Q: What does ML-r²SCAN give for a neutral Hf monovacancy in Hf5TiZn4 (P4/mmm, no. 123) (under hafnium-rich conditions)?
A: The formation energy is 1.93 eV.